Calculated results with some random noise added

{"compound": "monoclinic HfO2", "system": "Al substituting for Hf with a single Al atom replacing Hf as its nearest neighbour", "method": "approximate HSE06", "complex binding energy, Al_Hf(-1) + Al_Hf(-1) → Al_Hf–Al_Hf(-2) [eV]": 0.19}